Machine-learning estimates, not calculations

Within surrogate r2SCAN+rVV10, MgAl2O4(111) on CaGe2O5(100) is found to have a work of separation W_sep of 2 J/m². Within surrogate r2SCAN+rVV10, SrF2(110) on YSF(10-10) is found to have a work of separation W_sep of 0.49 J/m². Within surrogate r2SCAN+rVV10, BiOCl(001) on FeAs2(010) is found to have a work of separation W_sep of 0.21 J/m². Within surrogate r2SCAN+rVV10, Nb2O5(110) with a Be(0001) overlayer (remark: this method failed a lab check: a work of adhesion's change between two substrates) is found to have a work of separation W_sep of 1.1 J/m². Within surrogate r2SCAN+rVV10, LaMg3(111) on MoO3(100) (remark: this method failed a lab check: work of separation) is found to have a work of separation W_sep of 4.4 J/m². Within surrogate r2SCAN+rVV10, Ni3P(100) on AlSb(110) (remark: this method failed a lab check: work of separation) is found to have a work of separation W_sep of 1.91 J/m². Within surrogate r2SCAN+rVV10, RuO2(110) on InSb(110) (remark: this method failed a lab check: work of separation) is found to have a work of separation W_sep of 1.26 J/m². Within surrogate r2SCAN+rVV10, Pd3Sn(110) on Cu6Sn5(100) is found to have a work of separation W_sep of 2.75 J/m². Within surrogate r2SCAN+rVV10, Co2MnAl(100) on Al5C3N(0001) (remark: this method failed a lab check: work of separation) is found to have a work of separation W_sep of 2.37 J/m². P-31c Ti3O(0001) on R-3m PtTe(0001) was studied in surrogate r2SCAN+rVV10, where its work of separation W_sep equals 2.57 J/m². Sb2AsS2(20-1) on GaP(110) was studied in surrogate r2SCAN+rVV10, where its work of separation W_sep equals 0.42 J/m². Within surrogate r2SCAN+rVV10, TaSe3(10-2) on Pb(100) is found to have a work of separation W_sep of 0.67 J/m². Within surrogate r2SCAN+rVV10, InTaO4(010) with a Nb(110) overlayer (remark: this method failed a lab check: a work of adhesion's change between two substrates) is found to have a work of separation W_sep of 2.71 J/m². Within surrogate r2SCAN+rVV10, ThOS(001) on Si(110) is found to have a work of separation W_sep of 1.11 J/m². TbZn(100) on Pd(110) was studied in surrogate r2SCAN+rVV10, where its work of separation W_sep equals 4.54 J/m². Within surrogate r2SCAN+rVV10, SrIn2O4(100) on K2Te(111) is found to have a work of separation W_sep of 0.77 J/m².